| Crystal | Symmetry | System | Method | Ionization energy [eV] |
|---|---|---|---|---|
| YbSc3Al3GaO12 | Pnma | (4 0 1) slab, from the bulk band edges | ML-DFT (r2SCAN) | 6.61 |
| YCuO2 | P2/c | (2 1 -2) slab, from the bulk band edges | ML-DFT (r2SCAN) | 4.56 |
| LaSF | P4/nmm | (0 0 1) slab, from the bulk band edges | ML-hybrid DFT (HSE06) | 6.98 |
| BaSrZr2O6 | I-42m | (0 0 1) slab, from the bulk band edges | ML-hybrid DFT (HSE06) | 5.57 |
| Sc2OSe2 | P21/c | (1 0 0) slab, from the bulk band edges | ML-hybrid DFT (HSE06) | 5.80 |
| Sr2CoWO6 | Fm-3m | (100) surface, from the bulk band edges | ML-r²SCAN+U | 3.87 |
| K2Si6S13 | C2/m | (0 1 0) slab, from the bulk band edges | ML-hybrid DFT (HSE06) | 6.30 |
| In2S3 | I41/amd | (0 0 1) slab, from the bulk band edges | ML-DFT (r2SCAN) | 6.24 |
| SrI2-type EuI2 | - | (0 1 0) slab, from the bulk band edges | ML-r²SCAN+rVV10 | 4.05 |
| YCuSe2 | P21/c | (0 1 1) slab, from the bulk band edges | ML-DFT (r2SCAN) | 5.02 |
| Y2O2Se | P-3m1 | (01-11) surface, from the bulk band edges | ML-hybrid DFT (HSE06) | 5.46 |
| ScBiSe3 | P21/m | (0 0 1) slab, from the bulk band edges | ML-r²SCAN+rVV10 | 5.80 |
| Be4GeTe5 | P3m1 | (10-12) slab, from the bulk band edges | ML-DFT (r2SCAN) | 4.86 |
| Ba3SnP3 | P21/c | (1 1 0) slab, from the bulk band edges | ML-r²SCAN+rVV10 | 2.86 |
| LuBi3Ta12O36 | Cm | (010) surface, from the bulk band edges | ML-hybrid DFT (HSE06) | 8.16 |
| Y2ScCrS6 | P21/c | (1 0 -1) slab, from the bulk band edges | ML-DFT (r2SCAN) | 5.88 |
| MgB16N16 | R3m | (11-20) slab, from the bulk band edges | ML-hybrid DFT (HSE06) | 5.85 |
| LiBe5NOF12 | P4/mmm | (421) surface, from the bulk band edges | ML-hybrid DFT (HSE06) | 10.25 |
| Cs2PoF6 | P-3m1 | (0001) slab, from the bulk band edges | ML-hybrid DFT (HSE06) | 7.01 |
| CsHgBr3 | P63/mmc | (10-10) slab, from the bulk band edges | ML-r²SCAN+U+rVV10 | 6.04 |
| C16H12F4N2 | P21/c | (100) surface, from the bulk band edges | ML-r²SCAN+rVV10 | 5.64 |
| Sr2GeSe4 | P21/m | (0 0 1) slab, from the bulk band edges | ML-r²SCAN+rVV10 | 4.17 |
| SrMg3GeN4 | Pc | (210) surface, from the bulk band edges | ML-hybrid DFT (HSE06) | 4.36 |
| Y2SnTeO8 | Cmmm | (010) surface, from the bulk band edges | ML-hybrid DFT (HSE06) | 8.44 |
| Bi12SnO20 | I23 | (3 1 0) slab, from the bulk band edges | ML-hybrid DFT (HSE06) | 6.00 |
| RbReO4 | Pnma | (1 0 1) slab, from the bulk band edges | ML-DFT (r2SCAN) | 7.28 |
| Ba2BGaSe5 | Cmc21 | (0 1 0) slab, from the bulk band edges | ML-hybrid DFT (HSE06) | 6.16 |
| MgGe6H2O4N2·2H2O | P-1 | (1 0 0) slab, from the bulk band edges | ML-r²SCAN+rVV10 | 5.45 |
| CaTi(AsO4)2 | I-4m2 | (1 0 0) slab, from the bulk band edges | ML-DFT (r2SCAN) | 8.02 |
| La2O2Te | I4/mmm | (101) surface, from the bulk band edges | ML-hybrid DFT (HSE06) | 3.49 |
| FrFeSe2 | C2/c | (3 1 -1) slab, from the bulk band edges | ML-r²SCAN+rVV10 | 4.76 |
| TlBa8Cr7F40 | P1 | (1 0 0) slab, from the bulk band edges | ML-r²SCAN+U | 6.53 |